Ca3La5Y10Ga18 in Immm / ML-r2SCAN meta-GGA / sunlight absorbed by an opaque piece: 40.0 %
Co7Tc18Mo3Rh6 in P-6m2 / ML-r2SCAN meta-GGA / sunlight absorbed by an opaque piece: 29.8 %
La2Al3Ge in Pmm2 / ML-r2SCAN meta-GGA / sunlight absorbed by an opaque piece: 49.3 %
GeMg in Pm-3m / ML-r2SCAN meta-GGA / sunlight absorbed by an opaque piece: 17.0 %
Y2Au2Sn in P-4 / ML-r2SCAN meta-GGA / sunlight absorbed by an opaque piece: 40.0 %
Sc12Cr6Hf in R-3 / ML-r2SCAN meta-GGA / sunlight absorbed by an opaque piece: 46.3 %
V6AuGe in Pm-3 / ML-r2SCAN meta-GGA / sunlight absorbed by an opaque piece: 38.4 %
V4AuC2Ga in P213 / ML-r2SCAN meta-GGA / sunlight absorbed by an opaque piece: 41.1 %
LiCuBe6Al in R3m / ML-r2SCAN meta-GGA / sunlight absorbed by an opaque piece: 42.2 %
Ba2Ca4Sc12Zn3Au9 in Ima2 / ML-r2SCAN+rVV10 / sunlight absorbed by an opaque piece: 43.6 %
Nb2ReZn2 in Cmcm / ML-r2SCAN meta-GGA / sunlight absorbed by an opaque piece: 41.7 %
HfB3 in R-3m / ML-r2SCAN meta-GGA / sunlight absorbed by an opaque piece: 47.2 %